Task: estimate the ML-HSE06 + SOC result for InP0.4375Sb0.5625/In0.4375Al0.5625Sb, pseudomorphic on In0.75Ga0.25Sb(001) (remark: this method failed a lab check).
Answer: electron barrier from the first layer into the second 0.83 eV